Estimated by a model fitted to DFT

According to ML-estimated r2SCAN+rVV10, Pd5B2(100) on a PrMg(110) substrate has a separation work of 3.06 J/m².
According to ML-estimated r2SCAN+rVV10, CoS2(100) on a GdScO3(100) substrate (remark: this method failed a lab check: work of separation) has a separation work of 0.99 J/m².
According to ML-estimated r2SCAN+rVV10, Pt2Si(112) on a SrHBr(001) substrate (remark: this method failed a lab check: work of separation) has a separation work of 0.38 J/m².
According to ML-estimated r2SCAN+rVV10, YSi(010) on a Cu3Al(001) substrate has a separation work of 2.71 J/m².
According to ML-estimated r2SCAN+rVV10, NiB(110) on an ilmenite-type CaSnO3(10-14) substrate (remark: this method failed a lab check: work of separation) has a separation work of 1.38 J/m².
According to ML-estimated r2SCAN+rVV10, Ge4As2Te7(0001) on a ferroelectric orthorhombic HfO2(100) substrate has a separation work of 0.41 J/m².
At the ML-estimated r2SCAN+rVV10 level, Fm-3m Au(111) on Cmcm CsCuO(100) (remark: this method failed a lab check: work of separation) shows a separation work of 0.86 J/m².
According to ML-estimated r2SCAN+rVV10, Pt2Ge(11-21) on a SnO2(101) substrate (remark: this method failed a lab check: work of separation) has a separation work of 1.75 J/m².
According to ML-estimated r2SCAN+rVV10, HgIn(01-12) on a CaMg2As2(0001) substrate (remark: this method failed a lab check: work of separation) has a separation work of 0.83 J/m².
According to ML-estimated r2SCAN+rVV10, CuMnAs(100) on a MoB2(10-14) substrate has a separation work of 2.69 J/m².
At the ML-estimated r2SCAN+rVV10 level, InBi(001) on a Ti(0001) substrate shows a separation work of 2.06 J/m².
According to ML-estimated r2SCAN+rVV10, TiRe(111) on a SmRh(111) substrate has a separation work of 4.26 J/m².
According to ML-estimated r2SCAN+rVV10, NbTe4(100) on a LaBi(100) substrate has a separation work of 0.72 J/m².
At the ML-estimated r2SCAN+rVV10 level, P63mc MoN(11-20) on C2/m Hf2Te(100) shows a separation work of 2.65 J/m².